# Values estimated by a neural network for real and hypothetical materials

ML-r²SCAN, quasi-harmonic to first order predicts that Al5Mo16Ir2W6 in C2/m has a mean linear thermal expansion coefficient at 300 K from r2SCAN of 5.9 10⁻⁶/K.
ML-r²SCAN, quasi-harmonic to first order gives ZrTaC2 in R-3m a mean linear thermal expansion coefficient at 300 K from r2SCAN of 5.8 10⁻⁶/K.
ML-r²SCAN, quasi-harmonic to first order predicts that CuTe2 in Pnnm has a mean linear thermal expansion coefficient at 300 K from r2SCAN of 18.0 10⁻⁶/K.
ML-r²SCAN predicts that Zr6Al2Re3Si4B in P63/mmc has an average linear thermal expansion coefficient at 300 K of 6.6 10⁻⁶/K.
ML-r²SCAN, quasi-harmonic to first order predicts that FeCuAl in P4/nmm has a mean linear thermal expansion coefficient at 300 K from r2SCAN of 13.6 10⁻⁶/K.
ML-r²SCAN, quasi-harmonic to first order predicts that ErMn2B6 in Immm has a mean linear thermal expansion coefficient at 300 K from r2SCAN of 6.7 10⁻⁶/K.
ML-r²SCAN, quasi-harmonic to first order predicts that Hf2As3Al3 in Pmmm has a mean linear thermal expansion coefficient at 300 K from r2SCAN of 12.9 10⁻⁶/K.
ML-r²SCAN, quasi-harmonic to first order predicts that CoNiFe in Pnma has a mean linear thermal expansion coefficient at 300 K from r2SCAN of 11.2 10⁻⁶/K.
ML-r²SCAN gives Mg2S3 in C2 an average linear thermal expansion coefficient at 300 K of 12.3 10⁻⁶/K.
ML-r²SCAN, quasi-harmonic to first order gives CdAl4As4S in R3m a mean linear thermal expansion coefficient at 300 K from r2SCAN of 4.7 10⁻⁶/K.
ML-r²SCAN, quasi-harmonic to first order gives CrPd6In in P4/mmm a mean linear thermal expansion coefficient at 300 K from r2SCAN of 13.0 10⁻⁶/K.
ML-r²SCAN, quasi-harmonic to first order predicts that ZrFe10CoSi2Te in Cmcm has a mean linear thermal expansion coefficient at 300 K from r2SCAN of 11.5 10⁻⁶/K.
ML-r²SCAN+rVV10, quasi-harmonic to first order gives SrGeSe2 in Pm a mean linear thermal expansion coefficient at 300 K from r2SCAN of 12.3 10⁻⁶/K.
ML-r²SCAN, quasi-harmonic to first order gives BaNi6Si4 in P6/mmm a mean linear thermal expansion coefficient at 300 K from r2SCAN of 12.6 10⁻⁶/K.
ML-r²SCAN, quasi-harmonic to first order predicts that PtTi3O8 in P1 has a mean linear thermal expansion coefficient at 300 K from r2SCAN of 5.3 10⁻⁶/K.
ML-r²SCAN gives HfTaSi4 in P3m1 an average linear thermal expansion coefficient at 300 K of 7.5 10⁻⁶/K.
ML-r²SCAN predicts that LaAl3 in Pm-3m has an average linear thermal expansion coefficient at 300 K of 15.3 10⁻⁶/K.
ML-r²SCAN predicts that Cu2YO4 in I41/a has an average linear thermal expansion coefficient at 300 K of 7.4 10⁻⁶/K.
ML-r²SCAN gives Ga3Ni4Te2Rh9 in F-43m an average linear thermal expansion coefficient at 300 K of 11.6 10⁻⁶/K.
ML-r²SCAN predicts that Cu2(SeO3)2(SeO4) in C2/c has an average linear thermal expansion coefficient at 300 K of 13.6 10⁻⁶/K.
ML-r²SCAN, quasi-harmonic to first order gives NiInS2 in I-42d a mean linear thermal expansion coefficient at 300 K from r2SCAN of 7.4 10⁻⁶/K.
ML-r²SCAN predicts that ZnSi2PN5 in C2 has an average linear thermal expansion coefficient at 300 K of 2.9 10⁻⁶/K.
ML-r²SCAN gives Mg8Rh4Si in Fd-3m an average linear thermal expansion coefficient at 300 K of 11.9 10⁻⁶/K.
ML-r²SCAN, quasi-harmonic to first order predicts that DyY2Hf2TaB12 in P4mm has a mean linear thermal expansion coefficient at 300 K from r2SCAN of 5.8 10⁻⁶/K.